Machine-learning estimates, not calculations

{"compound": "m-HfO2", "system": "Ta replacing Hf neighboring a vanadium interstitial defect", "method": "ML-hybrid DFT (HSE06)", "complex binding energy for Ta(Hf)^+ + vanadium(i)^+ → (Ta(Hf)-vanadium(i))^2+ (isolated defects minus complex) [eV]": -0.02}